Approximate values from a learned model (not first-principles results).

According to ML-r2SCAN, the (10-11) surface of Zr3FeC4 (P63/mmc) has a work function of 3.59 eV.
According to ML-r2SCAN with HSE06 band edges, a LaPd5 contact on InAlP2 (001) (remark: this method failed a lab check) has an electron barrier of 1.15 eV.
According to ML-r2SCAN, K2SrCaF6 (P21/c) has a hole mass of 19.1 m_e.
At the ML-r2SCAN+rVV10 level, LiP3 (Pmn21, orthorhombic) shows a bulk modulus of 35.1 GPa.
At the ML-HSE06 level, Hf2N4Zr (Cmcm, orthorhombic) shows an energy of formation of -1.74 eV/atom.
According to ML-r2SCAN, B8CaLaRh4 (Immm, orthorhombic) has an estimated band gap of 0.00 eV.
At the ML-DD-RSH-CAM with spin-orbit coupling level, P4Sr3Y2 (Pnnm, orthorhombic) shows an estimated band gap of 1.39 eV.
According to ML-HSE06, a (110)-oriented surface of BaMgSi (Pnma, orthorhombic) (from the bulk band edges) has an ionization energy of 2.50 eV.